According to ML-r2SCAN+rVV10 with HSE06 band edges, a Br atom occupying a Se lattice site in BeAl2Se4 (Fd-3m) (remark: further charges may be stable) has a transition level ε(1+/0) measured from the VBM of 2.34 eV.
According to ML-HSE06+SOC, the Zn0.5Cd0.5S/Zn0.8125Mg0.1875Se heterojunction on Ge(001) (remark: this method failed a lab check) has a hole barrier from the first layer into the second layer of -0.46 eV.
At the ML-r2SCAN meta-GGA level, crystalline IrPt on an amorphous HfSiO4 substrate, with 4.5 interfacial O atoms per nm² (remark: a learned potential made the glass; this method failed a lab check) shows an effective gate work function φm,eff of 6.25 eV.
At the ML-r2SCAN meta-GGA level, Zr2Rh on In2AsP(110) shows an interface energy E_int of -0.67 J m-2.
According to ML-r2SCAN+rVV10, monolayer MoSi2N4 supported on Cu(100) has a work of adhesion W_adh for rigid separation of 0.50 J m-2.
According to ML-r2SCAN meta-GGA, BaLa5Ga9Co2Rh2 (P6/mmm) has a bare plasma frequency ωpl of 2.16 eV.
At the ML-r2SCAN meta-GGA level, Ba in dilute solid solution in Sn (I41/amd) shows a solution energy relative to the elemental solute of -1.16 eV.
According to ML-r2SCAN+rVV10 with HSE06 band edges, monolayer Sb2Te3 supported on CoSi2(110) (remark: this method failed a lab check) has an n-SBH of -0.12 eV.
At the ML-HSE06 hybrid DFT level, Ag2W2O7 (P-1) shows a total (electronic + ionic) dielectric constant of 13.1.
According to ML-r2SCAN meta-GGA, InRu on an amorphous Al2O3 substrate (remark: a learned potential made the glass) has a work of adhesion Wad for rigid separation of 0.48 J m-2.
At the ML-r2SCAN+rVV10 with HSE06 band edges level, Sr on Ag's site in AgIn5Se8 (P-42m) (remark: further charges may be stable) shows a transition level ε(1+/0) measured from the VBM of 1.15 eV.
At the ML-r2SCAN meta-GGA level, HfIr5Al4 (P4/mmm) shows a bare plasma frequency ωpl of 5.02 eV.
At the ML-HSE06+SOC level, the In0.25Ga0.75As/Hg0.0625Zn0.9375Se0.875Te0.125 heterojunction on Al0.125Ga0.875As0.75Sb0.25(001) (remark: this method failed a lab check) shows a hole barrier from the first layer into the second layer of 0.61 eV.
At the ML-r2SCAN meta-GGA level, a-SiO2–Na2O–B2O3 (93 mol% SiO2, 4.8 mol% Na2O, 2.1 mol% B2O3) (remark: a learned potential made the glass) shows a low-frequency dielectric constant of 4.29.
At the ML-HSE06 hybrid DFT level, P on Si's site in Zn2SiO4 (I-42d) (remark: further charges may be stable) shows a transition level ε(1+/0) measured from the VBM of 4.81 eV.
According to ML-r2SCAN meta-GGA, RbKSnO3 (C2/c) has a formation energy of -1.77 eV per atom.
At the ML-r2SCAN meta-GGA level, a (001)-oriented surface of La3As (P42/n) shows an electron work function of 2.81 eV.
According to ML-r2SCAN+rVV10 with HSE06 band edges, monolayer MoSi2N4 supported on Pt(100) (remark: this method failed a lab check) has an n-SBH of 1.31 eV.
At the ML-r2SCAN+rVV10 level, the interface between Pb(111) and V-terminated VB2(0001) (remark: this method failed a lab check) shows an ideal work of separation of 2.81 J m-2.
At the ML-HSE06 hybrid DFT level, Ba4SnTi3O12 (Im-3m) shows an estimated E_gap of 3.80 eV.
According to ML-r2SCAN+rVV10, a PrPt2(111)/AgAlSe2(101) junction (remark: this method failed a lab check) has an ideal work of separation of 2.08 J m-2.
According to ML-r2SCAN with HSE06 band edges, H on C's site in C8H7NdO9 (P-1) (in the growth that favours it most) (remark: further charges may be stable) has a ΔHf (EF = E_VBM + Eg/2) of 1.37 eV.
According to ML-DD-RSH-CAM with spin-orbit coupling, Rb2PaTaO6 (Fm-3m) has an estimated E_gap of 6.00 eV.
At the ML-r2SCAN+U level, a (10-12)-oriented surface of Ni15Ti4O24 (P-3m1) (from the bulk band edges) shows an ionization potential of 5.59 eV.
According to ML-r2SCAN+U, LiMg7Ti8O24 (R3) has an estimated E_gap of 0.00 eV.
At the ML-r2SCAN meta-GGA level, the (111) surface of Hf2CuSc2 (Pm-3m) shows a specific surface energy of 1.58 J m-2.
At the ML-r2SCAN+rVV10 level, Mn(TeO4)2 (C2/m) (remark: without LO-TO splitting) shows a highest phonon wavenumber at q = 0 (without LO–TO splitting) of 845 cm^-1.
At the ML-HSE06+SOC level, the In0.4375Al0.5625As0.5625Sb0.4375/GaSb heterojunction on InP(001) (remark: this method failed a lab check) shows a hole barrier from the first layer into the second layer of -0.64 eV.
According to an ML model of a learned potential, a-Ge26As37Se37 (at.%) has a ρ_mass of 4.43 g/cc.
According to ML-HSE06 hybrid DFT, Ge vacancy in CaSrGe2O6 (C2/c) (remark: further charges may be stable) has a transition level ε(0/1-) measured from the VBM of 2.66 eV.
According to ML-r2SCAN meta-GGA, ZrTlGa (F-43m) has a shear modulus μ of 28.1 GPa.
According to ML-r2SCAN meta-GGA, Ac4Lu2Si4WO20 (P21) has a shear modulus μ of 50 GPa.